Values estimated by a neural network for materials that may not exist (not simulated directly):

ML-r2SCAN+rVV10 run on monolayer BiOI on Ag(111) finished: unrelaxed work of separation W_sep = 0.47 J m-2
ML-r2SCAN+rVV10 run on nickel(100)/ML zirconium disulfide junction finished: unrelaxed work of separation W_sep = 2.08 J m-2
ML-r2SCAN+rVV10 run on PdBi2/ML germanium selenide junction finished: unrelaxed work of separation W_sep = 0.45 J m-2
ML-r2SCAN+rVV10 run on titanium disulfide/ML tungsten disulfide junction finished: unrelaxed work of separation W_sep = 0.28 J m-2
ML-r2SCAN+rVV10 run on monolayer MoSe2 on TiS2 finished: unrelaxed work of separation W_sep = 0.31 J m-2
ML-r2SCAN+rVV10 run on palladium ditelluride/ML platinum diselenide junction finished: unrelaxed work of separation W_sep = 0.31 J m-2
ML-r2SCAN+rVV10 run on zirconium ditelluride/ML zirconium nitride chloride junction finished: unrelaxed work of separation W_sep = 0.21 J m-2
ML-r2SCAN+rVV10 run on monolayer HfS2 on TiSe2 finished: unrelaxed work of separation W_sep = 0.26 J m-2
ML-r2SCAN+rVV10 run on monolayer Bi2Se3 on As(01-12) finished: unrelaxed work of separation W_sep = 0.33 J m-2
ML-r2SCAN+rVV10 run on zinc(10-10)/ML bismuth selenide junction finished: unrelaxed work of separation W_sep = 0.42 J m-2
ML-r2SCAN+rVV10 run on iridium oxide (110)/ML WSi2N4 junction finished: unrelaxed work of separation W_sep = 0.55 J m-2
ML-r2SCAN+rVV10 run on hafnium nitride (100)/ML MoSi2N4 junction finished: unrelaxed work of separation W_sep = 0.83 J m-2
ML-r2SCAN+rVV10 run on monolayer ZrS2 on HfTe2 finished: unrelaxed work of separation W_sep = 0.23 J m-2
ML-r2SCAN+rVV10 run on niobium carbide (100)/ML α-In2Se3 (octahedral indium down) junction finished: unrelaxed work of separation W_sep = 0.87 J m-2
ML-r2SCAN+rVV10 run on bismuth(0001)/ML tungsten disulfide junction finished: unrelaxed work of separation W_sep = 0.28 J m-2
ML-r2SCAN+rVV10 run on tungsten disilicide (110)/ML tungsten disulfide junction finished: unrelaxed work of separation W_sep = 0.69 J m-2